Estimates from a network trained on simulations:

## Y2ZrSe5 [Pnma]
ML-HSE06 results
predicted band gap including spin-orbit coupling: 1.49 eV

## Na2Zn3Sr3Ca2Y6N12 [P-1]
ML-HSE06 results
predicted band gap including spin-orbit coupling: 1.84 eV

## Na3LiTl2F6 [P-3m1]
ML-r2SCAN results
predicted band gap including spin-orbit coupling: 3.90 eV

## SrPdPt2In4 [I4/mmm]
ML-r2SCAN results
predicted band gap including spin-orbit coupling: 0.00 eV

## Tm5Ir4W10 [P4/mbm]
ML-r2SCAN results
remark: 4f levels left out
predicted band gap including spin-orbit coupling: 0.00 eV

## PdPt6In [P4/mmm]
ML-r2SCAN results
predicted band gap including spin-orbit coupling: 0.00 eV

## BSbO3 [P-1]
ML-HSE06 results
predicted band gap including spin-orbit coupling: 4.10 eV

## KCoPu2S4 [Cmcm]
ML-r2SCAN results
predicted band gap including spin-orbit coupling: 0.00 eV

## YHfAu2Ge2 [P3m1]
ML-HSE06 results
predicted band gap including spin-orbit coupling: 0.00 eV

## NaSrAlF6 [Pna2_1]
ML-HSE06 results
predicted band gap including spin-orbit coupling: 9.09 eV

## Sc9C2SeO6 [Immm]
ML-r2SCAN results
predicted band gap including spin-orbit coupling: 0.02 eV

## MnInGaF6 [P312]
ML-HSE06 results
predicted band gap including spin-orbit coupling: 4.37 eV